Estimates, from a fitted model

Each compound, then its ML-estimated highest phonon frequency [cm⁻¹]
AlSiTe3 537
Mo2Ho2Eu2P2O15 1045
LaCa2NO6 1179
BaYGeH 808
Co0.5Cu0.5F2 570
YGa3B4Se12 831
AlMgLi3K4P4 481
HoKSe2 186
BiCs3S3 306
Ga0.32In0.68P 354
HN3 3565
NaCsF3 392
RuBa2SrO6 762
Hg3Se6Yb2 195
Al0.9In0.1N 795
Zn4BCN5 2146
Ge0.98Si0.02O2 955
YbAsS4 444
AgHF2 1535
GaLaSi 365
Bi2Zn3S6 349
Fe2PrSb3O12 803
AgFeLa2Sb6O20 789
Be0.5Zn0.5Se 507
C16H8Br2Ti2O2 3234
Mg2.25Ni0.75ZnO4 607
Li2MgGeO4 (lithium magnesium germanate) 774
Rb5CoO4 599
Rb2PtN2 1079
YbSi2 (ytterbium disilicide) 402
rhombohedral Ce2GeTe4 (R-3m) 181
NaPSi2O6 1243